| Compound | Symmetry | Case | Functional | Remark | ε(0/+) − Ev [eV] |
|---|---|---|---|---|---|
| ordered In0.875Al0.125As | No. 216 | oxygen dopant on an arsenic site | ML-r2SCAN+rVV10 with HSE06 band edges | further charges may be stable | 0.62 |
| ordered Ga0.5Al0.5P | No. 160 | iridium dopant on a gallium site | ML-HSE06 | further charges may be stable | 0.66 |
| ordered In0.5Ga1.5O3 | No. 2 | silicon dopant on a gallium site | ML-HSE06 | further charges may be stable | 3.74 |
| Cd2GeSiAs4 | I-4 | O on As's site | ML-r2SCAN+rVV10 with HSE06 band edges | further charges may be stable | 0.43 |